Predictions of a model fitted to DFT for real and hypothetical materials (not calculations):

crystal, method, remark, result
interface of In0.25Al0.4375Ga0.3125N with GaN grown on AlN(0001), ML-HSE06 with spin–orbit coupling, this method failed a lab check, valence band discontinuity ΔEv (positive if higher in In0.25Al0.4375Ga0.3125N) 0.04 eV
interface of In0.3125Al0.6875N with AlN grown on GaN(10−10), ML-HSE06 with spin–orbit coupling, this method failed a lab check, valence band discontinuity ΔEv (positive if higher in In0.3125Al0.6875N) 0.52 eV